Output of a DFT surrogate for materials that may not exist:

[ML-r2SCAN+rVV10] bilayer VNi2Te3 (remark: this method failed a lab check): work of separation = 0.357 J m-2
[ML-r2SCAN+rVV10 with HSE06 band edges] hexagonal CdCsBr3, Cd-on-Cs antisite (remark: further charges may be stable): ε(1+/0) − E_v = 2.32 eV
[ML-r2SCAN+rVV10 with HSE06 band edges] δ-NbN(100)/Bi2Te3(0001) contact (remark: this method failed a lab check): electron injection barrier = -0.98 eV
[ML-r2SCAN+U] CoMgCd3O6 [C2/c, no. 15], one cadmium and one magnesium atom with their lattice sites swapped, charge: 0: antisite pair formation energy (nearby sites) = 0.29 eV
[ML-r2SCAN] Pt6HfSb [P4/mmm, no. 123], (100) face: vacuum work function = 4.81 eV
[ML-r2SCAN+rVV10] NbIr(101)/VB(010) (remark: this method failed a lab check): work of separation = 5.13 J m-2
[ML-r2SCANh] Co2Ag3P3S6 [Im-3m]: static relative permittivity = 14.6
[ML-r2SCAN] C in Co at 450 K: free energy of grain boundary segregation = -0.69 eV
[ML-r2SCAN+rVV10] TiS2(0001)/InGaAs2(001) [zincblende (100)] (remark: this method failed a lab check): work of separation = 0.51 J m-2
[ML-r2SCAN+rVV10] monolayer Sb2Te3 on Pt3Sn(111): work per unit area to rigidly separate the interface = 1.30 J m-2
[ML-r2SCAN+rVV10] Be17W2 [R-3m, no. 166]: predicted band gap = 0.00 eV
[ML-r2SCAN+rVV10] bilayer VOBr2 (remark: this method failed a lab check): work of separation = 0.235 J m-2
[ML-r2SCAN] crystalline ZnV/a-Al2O3 interface, interfacial oxygen 7 nm⁻² (remark: a learned potential made the glass): unrelaxed W_ad = 1.89 J m-2
[ML-r2SCAN with HSE06 band edges] MgSiSbP [Cc, no. 9], Sb-on-P antisite, growth conditions giving the lowest defect formation energy (remark: further charges may be stable): formation energy ΔE_f with the Fermi level at the center of the bandgap = 0.19 eV
[ML-r2SCAN+rVV10] ZnMg15O16 [P3m1, no. 156]: shear modulus = 99 GPa
[ML-r2SCAN] AsSi2S6 [C2/c, no. 15], (11-1) face, from the bulk band edges: ionization potential (IP) = 6.10 eV
[ML-HSE06] Si-Ti-O-N glass (cation ratio Si:Ti = 77:23, N/(N+O) = 0.07) (remark: a learned potential made the glass): predicted E_g (with band tails) = 3.86 eV
[ML-r2SCAN] BaC2 [P-62c, no. 190], (10-12) face, from the bulk band edges: ionization potential (IP) = 4.01 eV
[ML-r2SCAN] In2SrLa8 [Imm2, no. 44]: free-carrier plasma frequency = 1.99 eV
[ML-HSE06] Sr2Zr7O16 [P-3]: ε_∞ = 4.23
[ML-r2SCAN] MoS3 [P-1], Mo and S on each other's sites, charge: 0: antisite pair formation energy (nearby sites) = 5.77 eV
[ML-r2SCAN+U] AlZnAgF6 [Pmm2, no. 25], at T = 300 K: k_L (no isotope scattering) = 1.56 W/(m K)
[ML-r2SCAN with HSE06 band edges] In2HgCu2S5 [C2221, no. 20], substitutional Li on the S site (remark: further charges may be stable): acceptor ionization energy (0/1−) = 0.87 eV
[ML-HSE06] SbS2 [P-3m1, no. 164]: predicted band gap = 0.00 eV